According to ML-r2SCAN+rVV10, amorphous Si38Zn26P22Al14 oxide (remark: a learned potential made the glass) has a Young's modulus of elasticity of 64 GPa. According to ML-r²SCAN, the (110) surface of LaNb2B6 (Immm) has an E_vac − E_F of 3.25 eV.